Sr11Sb10 (space group I4/mmm), neutral Sb vacancy, Sb-rich; ML-r²SCAN+rVV10; defect formation energy 0.97 eV
trigonal K₁₃Cu₁₅Te₁₄ (space group P3), neutral tellurium vacancy, tellurium chemical potential at its upper limit; ML-HSE06+D3; defect formation energy 3.24 eV
NbPd2Se3 (space group P21/m), neutral Pd vacancy, Pd-rich; ML-r2SCAN meta-GGA; defect formation energy 1.08 eV
hexagonal Ti₂SiN (space group P6₃/mmc), neutral nitrogen vacancy, nitrogen chemical potential at its upper limit; ML-r²SCANh; defect formation energy 4.37 eV
rhombohedral YAl₂BiO₆ (space group R3), neutral oxygen vacancy, oxygen chemical potential at its upper limit; ML-r²SCAN+U; defect formation energy 5.63 eV
orthorhombic Li₂SiTe₃ (space group Imm2), neutral tellurium vacancy, tellurium chemical potential at its upper limit; ML-r²SCAN+rVV10; defect formation energy 1.28 eV
Cs8Pu3Hg3S13 (space group P21/c), neutral Cs vacancy, Cs-rich; ML-r²SCAN+rVV10; defect formation energy 3.64 eV
tetragonal NaGaSn (space group P4mm), neutral sodium vacancy, sodium chemical potential at its upper limit; ML-r2SCAN meta-GGA; defect formation energy 0.97 eV
orthorhombic RhNbO₄ (space group Pba2), neutral oxygen vacancy, oxygen chemical potential at its upper limit; ML-r2SCAN meta-GGA; defect formation energy 3.56 eV
GeSeS (space group Pc), neutral S vacancy, S-rich; ML-r2SCAN meta-GGA; defect formation energy 1.48 eV
tetragonal Ca₂Al₄Cu₃Ru (space group P4/mmm), neutral copper vacancy, copper chemical potential at its upper limit; ML-r2SCAN meta-GGA; defect formation energy 0.98 eV
orthorhombic Ti₅Ge₄ (space group Pnma), neutral titanium vacancy, titanium chemical potential at its upper limit; ML-r2SCAN meta-GGA; defect formation energy 2.33 eV
orthorhombic AlBr₂·H₂O (space group Pnma), neutral bromine vacancy, bromine chemical potential at its upper limit; ML-r²SCAN+U+rVV10; defect formation energy 3.40 eV
tetragonal LaTaN₂S (space group P4mm), neutral nitrogen vacancy, nitrogen chemical potential at its upper limit; ML-r2SCAN meta-GGA; defect formation energy 2.81 eV
V₅SiB₂ T2 phase, neutral silicon vacancy, silicon chemical potential at its upper limit; ML-r2SCAN meta-GGA; defect formation energy 4.54 eV
Nd2ZnSi3 (space group Imm2), neutral Si vacancy, Si-rich; ML-r2SCAN meta-GGA; defect formation energy 1.06 eV